ML-r2SCAN gives LaTaNbNi$_2$ (space group I-4m2, No. 119) an absorption cross section per unit volume of a small sphere in water from 400 to 700 nm of 12 μm²/μm³. ML-r2SCAN predicts that BaLaSn15Sb4 (space group P2/m) has an absorption cross section per unit volume of a small sphere in water from 400 to 700 nm of 10 μm²/μm³. ML-r2SCAN predicts that HfNbB$_4$ (space group P6/mmm, No. 191) has an absorption cross section per unit volume of a small sphere in water from 400 to 700 nm of 19 μm²/μm³. ML-r2SCAN predicts that Ni$_{15}$Ir$_8$B$_6$ (space group Fm-3m, No. 225) has an absorption cross section per unit volume of a small sphere in water from 400 to 700 nm of 16 μm²/μm³. ML-r2SCAN predicts that Sr$_3$Ga$_2$Au$_2$Ge$_4$ (space group Immm, No. 71) has an absorption cross section per unit volume of a small sphere in water from 400 to 700 nm of 14 μm²/μm³. ML-r2SCAN predicts that La$_{32}$Ag$_8$Pd$_3$Pt (space group C2/m, No. 12) has an absorption cross section per unit volume of a small sphere in water from 400 to 700 nm of 21 μm²/μm³. ML-r²SCAN+rVV10 predicts that Ba$_{10}$As$_5$PdSe$_4$ (space group Cmcm, No. 63) has an absorption cross section per unit volume of a small sphere in water from 400 to 700 nm of 8.7 μm²/μm³. ML-r2SCAN gives Rh$_5$PdB$_2$ (space group Pa-3, No. 205) an absorption cross section per unit volume of a small sphere in water from 400 to 700 nm of 14 μm²/μm³.